Properties predicted by machine learning for known or invented materials (not first-principles results)

Calculations on amorphous Al69Zr31 oxide with ML-r2SCAN with HSE06's shift (remark: a learned potential made the glass; this method failed a lab check) yield an estimated Tauc gap of 5.51 eV.
Calculations on glassy Sn16Ge23Se61 (at.%) with ML-r2SCAN with HSE06's shift (remark: a learned potential made the glass; this method failed a lab check) yield an estimated Tauc gap of 1.25 eV.
Calculations on amorphous Al72Si18B10 oxide with ML-r2SCAN with HSE06's shift (remark: a learned potential made the glass; this method failed a lab check) yield an estimated Tauc gap of 5.99 eV.
Calculations on amorphous Ge28Te44Se28 with ML-r2SCAN with HSE06's shift (remark: a learned potential made the glass; this method failed a lab check) yield an estimated Tauc gap of 0.83 eV.
With ML-r2SCAN with HSE06's shift, we obtain for glassy Ga5Ge15As20Se60 (at.%) (remark: a learned potential made the glass; this method failed a lab check) an estimated Tauc gap of 1.60 eV.
Calculations on amorphous Si64P30Ni6 oxide with ML-r2SCAN with HSE06's shift (remark: a learned potential made the glass; this method failed a lab check) yield an estimated Tauc gap of 6.14 eV.
Calculations on glassy As13Sb5Se82 (at.%) with ML-r2SCAN with HSE06's shift (remark: a learned potential made the glass; this method failed a lab check) yield an estimated Tauc gap of 1.41 eV.
With ML-r2SCAN with HSE06's shift, we obtain for glassy Ta0.4Al0.25Mg0.22Sr0.13O0.79N0.62 (remark: a learned potential made the glass; this method failed a lab check) an estimated Tauc gap of 3.61 eV.
With ML-r2SCAN with HSE06's shift, we obtain for amorphous Si30Ni6Te64 (remark: a learned potential made the glass; this method failed a lab check) an estimated Tauc gap of 1.11 eV.
Calculations on glassy Al2O3–La2O3 (90 mol% Al2O3, 10 mol% La2O3) with ML-r2SCAN with HSE06's shift (remark: a learned potential made the glass; this method failed a lab check) yield an estimated Tauc gap of 6.29 eV.
Calculations on glassy Ge20Sb36Se5S39 (at.%) with ML-r2SCAN with HSE06's shift (remark: a learned potential made the glass; this method failed a lab check) yield an estimated Tauc gap of 0.77 eV.
Calculations on glassy Ti0.92Al0.08O1.15N0.54 with ML-r2SCAN with HSE06's shift (remark: a learned potential made the glass; this method failed a lab check) yield an estimated Tauc gap of 3.13 eV.
Calculations on amorphous Y oxynitride with 42% N with ML-r2SCAN with HSE06's shift (remark: a learned potential made the glass; this method failed a lab check) yield an estimated Tauc gap of 2.98 eV.
Calculations on amorphous Ni87Si13 oxide with ML-r2SCAN with HSE06's shift (remark: a learned potential made the glass; this method failed a lab check) yield an estimated Tauc gap of 4.12 eV.
With ML-r2SCAN with HSE06's shift, we obtain for glassy Ge7Te15S78 (at.%) (remark: a learned potential made the glass; this method failed a lab check) an estimated Tauc gap of 1.51 eV.
With ML-r2SCAN with HSE06's shift, we obtain for glassy (B2O3)0.299(HfO2)0.519(SiO2)0.182 (remark: a learned potential made the glass; this method failed a lab check) an estimated Tauc gap of 6.11 eV.
Calculations on glassy Ga2O3–Al2O3–B2O3 (63 mol% Ga2O3, 32 mol% Al2O3, 5 mol% B2O3) with ML-r2SCAN with HSE06's shift (remark: a learned potential made the glass; this method failed a lab check) yield an estimated Tauc gap of 3.86 eV.
With ML-r2SCAN with HSE06's shift, we obtain for amorphous Sn70In14Hf10Mg6 oxide (remark: a learned potential made the glass; this method failed a lab check) an estimated Tauc gap of 2.56 eV.
With ML-r2SCAN with HSE06's shift, we obtain for glassy In13Si15Sb6Te66 (at.%) (remark: a learned potential made the glass; this method failed a lab check) an estimated Tauc gap of 0.95 eV.
Calculations on glassy (HfO2)0.913(Al2O3)0.087 with ML-r2SCAN with HSE06's shift (remark: a learned potential made the glass; this method failed a lab check) yield an estimated Tauc gap of 5.54 eV.
With ML-r2SCAN with HSE06's shift, we obtain for glassy Al0.54Ba0.25Si0.16Sr0.05O1.02N0.27 (remark: a learned potential made the glass; this method failed a lab check) an estimated Tauc gap of 4.47 eV.
Calculations on glassy (SnO2)0.539(TeO2)0.337(Al2O3)0.124 with ML-r2SCAN with HSE06's shift (remark: a learned potential made the glass; this method failed a lab check) yield an estimated Tauc gap of 3.21 eV.
With ML-r2SCAN with HSE06's shift, we obtain for glassy K22Te49Se29 (at.%) (remark: a learned potential made the glass; this method failed a lab check) an estimated Tauc gap of 0.95 eV.
With ML-r2SCAN with HSE06's shift, we obtain for glassy B0.54Al0.46O1.25N0.17 (remark: a learned potential made the glass; this method failed a lab check) an estimated Tauc gap of 5.95 eV.